Surrogate-model predictions

We ran surrogate r²SCAN+rVV10 on ZnTe(110) (F-43m) with a Fe3O4(100) (Fd-3m) overlayer (remark: this method failed a lab check: work of separation) and found that its work of separation is 0.57 J/m².